Formula, Space group, Case, Functional, Remark, Result
La5GaTe8, I-4, at 300 K, ML-r²SCAN+rVV10, -, isotopically pure lattice thermal conductivity 0.71 W/(m K)
La5Si3 in contact with diamond(100), -, -, ML-r²SCAN with HSE06 band edges, this method failed a lab check, electron barrier 4.26 eV
melt-quenched amorphous La0.51Ti0.49O0.715N0.687, -, -, ML-r²SCAN+rVV10, a learned potential made the glass, formation energy -2.61 eV/atom
"β-Al1.5Ga0.5O3/β-In0.25Ga1.75O3 heterojunction, (−201) orientation, at the in-plane lattice constant of β-Al0.5Ga1.5O3", -, -, an ML model of a dielectric-dependent hybrid with spin–orbit coupling, this method failed a lab check, hole barrier from the first layer into the second -0.54 eV
TeSO4, Pmc2_1, -, ML-DFT-r2SCAN, -, electronic permittivity by r2SCAN 4.05
La5N4H(2 0 -1) slab, C2/m, -, ML-DFT-r2SCAN, -, adsorption energy of O by r2SCAN -2.31 eV
Cr5SnTe2, I4/mmm, -, ML-r²SCAN+rVV10, -, energy of formation -0.03 eV/atom
a-Ti64Ta18Fe10Ni8 (at.%), -, -, ML-DFT-r2SCAN, a learned potential made the glass, density 7.52 g/cm³
La6WO12, P2_1/m, -, ML-DFT-r2SCAN, -, shear modulus 55 GPa
K2Ga2Te3S, C2, "K on the Ga site, Δμ at the growth limit of lowest defect ΔH_f", ML-r²SCAN+rVV10 with HSE06 band edges, further charges may be stable, formation energy with Fermi level in mid gap 2.22 eV
Ba4As2O, I4mm, at 300 K, ML-r²SCAN+rVV10, -, isotopically pure lattice thermal conductivity 0.96 W/(m K)
amorphous As46Ga15Sb39, -, -, ML-r²SCAN+rVV10, a learned potential made the glass, density 5.59 g/cm³
Ag2HgSiTe2Se2, Pmc2_1, -, ML-r²SCAN+rVV10, -, shear modulus 13.0 GPa
a-Fe70Nb11Si19 (at.%), -, -, ML-DFT-r2SCAN, a learned potential made the glass, density 7.22 g/cm³
amorphous Hf0.5Sc0.5O1.5N0.17 on Si, -, -, ML-r²SCAN with hybrid band edges, a learned potential made the glass; this method failed a lab check, electron barrier 1.35 eV
Ba2CdAs2, Cmc2_1, -, ML-r²SCAN and r²SCAN+rVV10, -, static permittivity 17.5
Er5Si3N(10-10) slab, P6_3/mcm, -, ML-r²SCAN+rVV10, -, surface energy 1.64 J/m2
"Ca4As2O(001)/LaSF(001) heterojunction, lattice match 3", -, -, ML-r²SCAN+rVV10 with HSE06 band edges, -, valence offset (film less substrate) 2.12 eV
melt-quenched amorphous P20Te54Se26 (at.%), -, -, ML-r²SCAN+rVV10, a learned potential made the glass, formation energy 0.12 eV/atom
orthorhombic scandium molybdate, -, interstitial H, ML-DFT-HSE06, further charges may be stable, transition level above valence band (+1/0) 4.10 eV
ThTe(111)/K2S(111) stack, -, -, ML-r²SCAN+rVV10 with HSE06 band edges, this method failed a lab check, electron barrier -0.16 eV
LaYGa2O6, I4_1, -, ML-DFT-HSE06, -, predicted band gap 5.13 eV
CuSi3(30-31) slab, P6_3/mmc, -, ML-DFT-r2SCAN, -, work function 4.66 eV
Sc2Si5Sn6S19, Cmmm, -, ML-r²SCAN+rVV10, -, shear modulus 17.9 GPa